Machine-learning estimates, not calculations

At the ML-predicted HSE06 level, the 1NN complex of the Ge-on-Si substitution with Nb at a site normally held by C in 4H-SiC (remark: shallow levels aren't counted) shows a 0/-1 charge-state transition energy above the VBM of 2.99 eV.
According to ML-HSE06, a zirconium interstitial beside rhenium substituting for zirconium in HfZrO4 in Pc (an ordered alloy) has a binding energy (positive if they attract) (Re_Zr(-1) + Zr_i(0) → Re_Zr–Zr_i(-1)) of 2.05 eV.
According to surrogate HSE06, the P-on-O substitution directly beside a single Mn atom replacing Hf in HfO2 in Pca21 has a pair binding energy at total charge -4 of -0.08 eV.
At the ML-estimated HSE06 level, the Cl interstitial directly beside substitutional Si on the Ga site in hexagonal GaN (remark: shallow levels aren't counted) shows a +1/0 ionization level above the VBM of 2.13 eV.